1. P3̄m1 Ag₂F (011̄1)/P6₃/mmc Ti₂GaN (0001) interface, coincidence cell 3: ML-r2SCAN+rVV10 contact potential -0.2 eV
2. tetragonal MgGa₅FeAu₅ (space group P4/m): ML-r2SCAN meta-GGA interband ε2 (5 eV) 5.0
3. Pd (111)/ThO₂ (111) (fluorite type) interface: ML-r2SCAN+rVV10 (remark: this method failed a lab check) contact angle 106 degrees
4. monoclinic Ba₂Ir₂Ag₃Sn (space group Cm): ML-r2SCAN meta-GGA colour CIELAB (L*) 75
5. tetragonal ZnPtCd₂Se₄ (space group I4̄2m): ML-r2SCAN+rVV10 universal anisotropy index 2.5
6. orthorhombic BaCa₇Mn₆Ti₂O₂₄ (space group Amm2): ML-r2SCAN+U shifted to the HSE06 gap birefringence at 589 nm 0.08
7. monoclinic Ho₄Al₂₀CoPt₃ (space group C2/m): ML-r2SCAN meta-GGA (remark: 4f moments left out) largest atomic moment 0.6 μB
8. hexagonal Sr₄Zn₃Si₅ (space group P6̄m2): ML-r2SCAN meta-GGA elastic constant (C11) 122 GPa
9. Al4Sb6PdPtRh8 (space group P-6m2): ML-r2SCAN meta-GGA permittivity at 633 nm (ε2) 18
10. AuAlTaMg4 (space group C2/m): ML-r2SCAN+rVV10 net magnetic moment 0.00 μB per atom
11. B3 SrS, nitrogen substituting for sulfur, at the chemical potential limit most favorable to the defect: ML-r2SCAN with HSE06 band edges (remark: further charges may be stable) formation energy with Fermi level at valence band top (charge +2) 0.6 eV
12. tetragonal MnInSi (space group I4/mmm): ML-r2SCAN meta-GGA size of the spin polarisation at Fermi level 1 %
13. tetragonal NaPrS₂ (space group I4₁/amd): ML-r2SCAN meta-GGA ionic permittivity 11
14. monoclinic BaSrBiInO₆ (space group Pc): ML-r2SCAN meta-GGA total infrared intensity 7519 km/mol
15. Ca2Zn3Ge (space group Fmmm): ML-r2SCAN meta-GGA interband ε2 (1.5 eV) 26
16. Sc6TiSe3Te2 (space group C2/m): ML-r2SCAN meta-GGA absorption of a small sphere in water (400 to 700 nm) 21 μm²/μm³
17. C10H10ClFN2OS (space group P-1): ML-HSE06 hybrid DFT predicted least direct gap 4.0 eV
18. tetragonal Sr₂Mg₅As₃P₂ (space group I4/mmm): ML-r2SCAN meta-GGA universal anisotropy index 0.3
19. monoclinic BaSrSb₂Te₇Se (space group P2₁): ML-r2SCAN+rVV10 bulk over shear modulus 2.0
20. tetragonal CaNa₂O₂ (space group I4₁/amd): ML-r2SCAN meta-GGA electron mass (in the ab plane) 0.4 m_e
21. hexagonal La₆ZnSb₂ (space group P6̄2m): ML-r2SCAN meta-GGA colour CIELAB (L*) 75
22. trigonal NiH₈C₈I₄N₄Cl₂ (space group P3): ML-r2SCAN+rVV10 shifted to the HSE06 gap Abbe number 17
23. tetragonal ordered CdTe₀.₆Se₀.₄ (space group I4/mmm): ML-r2SCAN+rVV10 cohesive energy 2.5 eV/atom
24. orthorhombic BaCoRh₂ (space group Cmcm): ML-r2SCAN meta-GGA resistivity times mean free path 28 ×10⁻¹⁶ Ω m²